These calculated values have been blurred a little, so none is exact.

For a bilayer with W₀.₂₅Mo₀.₇₅S₂ on top of MoSi₂N₄ (remark: this method failed a lab check: barrier for holes), approximate r2SCAN+rVV10 with HSE06 band edges gives the valence band step from Mo₀.₇₅W₀.₂₅S₂ to MoSi₂N₄ as about 0.6 eV.
Approximate r2SCAN+rVV10 with HSE06 band edges predicts the valence band step from arsenene to WSi₂N₄ for a bilayer with arsenene on top of WSi₂N₄ (remark: this method failed a lab check: barrier for holes) to be -0.27 eV.
With the approximate r2SCAN+rVV10 with HSE06 band edges functional, the valence band step from MoTe₂ to ZrS₃ for a bilayer with MoTe₂ on top of ZrS₃ (remark: this method failed a lab check: barrier for holes) works out to about -1.89 eV.
The approximate r2SCAN+rVV10 with HSE06 band edges value of the valence band step from HfNI to HgI₂ for a bilayer with HfNI on top of HgI₂ (remark: this method failed a lab check: barrier for holes) is -1.76 eV.
In the case of a bilayer with InSe on top of Bi₂Te₂S (remark: this method failed a lab check: barrier for holes), the valence band step from InSe to Bi₂Te₂S from approximate r2SCAN+rVV10 with HSE06 band edges is about 0.3 eV.
Here the valence band step from MoSeS to WTeS for a bilayer with MoSeS on top of WTeS (remark: this method failed a lab check: barrier for holes) is given by approximate r2SCAN+rVV10 with HSE06 band edges as about 0.08 eV.
The predicted valence band step from LaOBr to MoS₂ for LaOBr on MoS2 (remark: this method failed a lab check: barrier for holes), using approximate r2SCAN+rVV10 with HSE06 band edges, is 1.91 eV.
The approximate r2SCAN+rVV10 with HSE06 band edges prediction for the valence band step from HfS₃ to HfS₂ of a bilayer with HfS₃ on top of HfS₂ (remark: this method failed a lab check: barrier for holes) is -0.34 eV.
Note that the approximate r2SCAN+rVV10 with HSE06 band edges valence band step from Cu₂WS₄ to GaGeTe for a bilayer with Cu₂WS₄ on top of GaGeTe (remark: this method failed a lab check: barrier for holes) is 1.0 eV.
